In place of calculations or measurements, all entries below give a machine-learned model's estimate of what the named method would yield. Some random noise has been added.

What does surrogate hybrid DFT (HSE06) give for the binding energy Eb (positive if bound) for neutral pair from neutral constituents of a pair made of substitutional fluorine and an interstitial iron atom in germanium? 2.1 eV.
Estimated pairing energy (neutral defects, positive means attraction) for nitrogen in an interstitial position paired with magnesium on a lattice site (Nᵢ–Mg(Ge)) in α-Ge (surrogate hybrid DFT (HSE06)): 1.93 eV.
Applied to the complex formed when one C atom in an interstitial position joins the dopant-decorated vacancy N2V in α-Ge, surrogate hybrid DFT (HSE06) gives the attachment energy (one extra neutral interstitial joining a neutral cluster, positive if bound) as 3.2 eV.
The table lists the surrogate hybrid DFT (HSE06) pairing energy (energy cost of separating the pair) for neutral pair from neutral constituents for a vacancy of Ge next to Mn on Si's site in zinc-blende SiGe (F-43m, an ordered alloy) as about 2.14 eV.
Density functional theory with surrogate hybrid DFT (HSE06) puts the binding energy of the added interstitial for the Mn interstitial bound to a vacancy decorated with one Bi on adjacent substitutional sites in diamond cubic Si (remark: all defects neutral) at 2.35 eV.
Applied to Nb_Si–Hf_i in diamond cubic silicon (Fd-3m, cubic), surrogate hybrid DFT (HSE06) gives the pair binding energy (energy released on pairing) for neutral defects as 2.00 eV.
The surrogate hybrid DFT (HSE06) value of the E_bind (neutral defects, positive means attraction) for an oxygen interstitial defect paired with germanium-site vanadium in zinc-blende SiGe (chemically ordered alloy) is 1.85 eV.
Evaluating the binding energy for neutral defects (energy cost of separating the pair) for a complex of sulfur on the silicon site and an aluminum interstitial defect (S_Si–Al_i) in zincblende Si0.5Ge0.5 (F-43m, chemically ordered alloy) with surrogate hybrid DFT (HSE06) gives about 2.7 eV.
The complex binding energy (> 0 is attractive) for neutral defects for Pt at an interstitial site neighboring Pt at an interstitial site (Pt_i–Pt_i) in zinc-blende SiGe (F-43m, No. 216, ordered alloy phase), according to surrogate hybrid DFT (HSE06), is 1.2 eV.
For one N atom in an interstitial position attached to the dopant-decorated vacancy B2V in diamond cubic Si (Fd-3m), the neutral-interstitial binding energy expected from surrogate hybrid DFT (HSE06) is about 3.5 eV.
Our surrogate hybrid DFT (HSE06) estimate of the capture energy (drop in energy on adding one neutral interstitial to the neutral cluster) for an extra Ta atom between lattice sites attached to the vacancy-centred Be4V cluster in α-Ge is about 3.12 eV.
Next is the Y_{Si}–Hfᵢ center in diamond cubic Si (Fd3̄m), where surrogate hybrid DFT (HSE06) puts the binding energy (positive if they attract) (between neutral defects) at 2.5 eV.
With the surrogate hybrid DFT (HSE06) functional, the vacancy-dopant cluster binding energy (amount by which the neutral cluster lies below all its isolated neutral parts) for a monovacancy with two Mg substituted in its first shell in diamond cubic silicon works out to 4.3 eV.
For a system consisting of a Ta–N defect pair (Ta_i–N_i) in diamond cubic Si (Fd-3m), the surrogate hybrid DFT (HSE06) pairing energy for neutral pair from neutral constituents (isolated defects minus complex) is about 2.0 eV.
With surrogate hybrid DFT (HSE06), the trapping energy (energy released when the neutral cluster binds one more neutral interstitial) for diamond cubic Si (Fd-3m) containing Nb at an interstitial site attached to a vacancy decorated with three Mg on adjacent substitutional sites is 1.9 eV.
The surrogate hybrid DFT (HSE06) number for the pairing energy (neutral defects, positive means attraction) of the F_Si–Pt_Si center in diamond cubic silicon (Fd-3m, #227) is 2.5 eV.
Modelling interstitial Cu complexed with interstitial Cu in Ge with surrogate hybrid DFT (HSE06), one finds that the pair binding energy for neutral pair from neutral constituents (energy released on pairing) is 0.5 eV.
Entry for Br on Si's site next to Ti on Si's site in diamond cubic Si (Fd-3m): surrogate hybrid DFT (HSE06) E$_{b}$ for neutral pair from neutral constituents (positive means attraction) = about 1.9 eV.
